{"formula": "Ca2Ta2SiRh2O12", "sg": "C2/c, #15", "case": "temp. 300 K", "xc": "ML-DFT (r2SCAN)", "frequency below which heat is carried (50%) [cm-1]": 59.0}
{"formula": "Sr3(AsO4)2", "sg": "R-3m", "case": "at 300 K", "xc": "ML-DFT (r2SCAN)", "frequency below which heat is carried (90%) [cm-1]": 299}
{"formula": "Sm3BiAl2", "sg": "P4/mmm", "xc": "ML-DFT (r2SCAN)", "unscreened plasma energy of free electrons [eV]": 3.14}
{"formula": "Zr18Zn5In10Sn2Rh", "sg": "P1, #1", "xc": "ML-DFT (r2SCAN)", "cohesive energy with spin-orbit coupling [eV/atom]": 4.32}